# ML estimates

orthorhombic La$_3$C$_2$Br$_3$ in C222$_1$, no. 20, (131) surface plane / an ML model of the study of adsorption in HSE06 (starting from r2SCAN's structures) / HSE06 adsorption energy of F -2.11 eV
Mg2Pt9In in P4/mmm, (201) surface / ML-RPBE / H adsorption energy (RPBE) -0.47 eV
Ca5Ag3 on 6H-SiC(000-1) / ML-r²SCAN / interfacial energy γ 1.40 J m-2
amorphous Sr/Hf-doped Al$_2$O$_3$ (10 cation % Sr and 7 cation % Hf) / ML-r2SCAN with HSE06's shift (remark: a learned potential made the glass; this method failed a lab check) / predicted Tauc gap 5.77 eV